Crystal, Symmetry, Functional, Result
Na₅NbP₄Sr, Cc, ML-DFT (r2SCAN), ε∞ (r2SCAN) 6.2
B₂CoGa₄O₁₀, P2₁, ML-r²SCAN+U and PBEsol+U, clamped-ion dielectric permittivity ε(∞) 3.8
Al₂CrO₆Sc, R3̄, ML-r²SCAN+U and HSE06, clamped-ion dielectric permittivity ε(∞) 3.7
N₂Sr₂Zn, I4/mmm, ML-DFT (r2SCAN), ε∞ (r2SCAN) 5.6
Ba₆Se₅Te, C2/m, ML-hybrid DFT (HSE06), clamped-ion dielectric permittivity ε(∞) 4.8
F₁₄Ra₄Zn₃, P6̄2m, ML-DFT (r2SCAN), clamped-ion dielectric permittivity ε(∞) 2.5
Ba₄NPoSb, Cmcm, ML-hybrid DFT (HSE06), clamped-ion dielectric permittivity ε(∞) 7.4
CrInS₄Zn, Imma, ML-DFT (r2SCAN), ε∞ (r2SCAN) 7.3